Output of a DFT surrogate for known or invented materials (not first-principles results).

compound  space group  case  theory  valence band maximum below the vacuum level [eV]
FeO(ClO$_{4}$)  C2/c  (11-1) surface, from the bulk band edges  ML-r2SCAN  8.3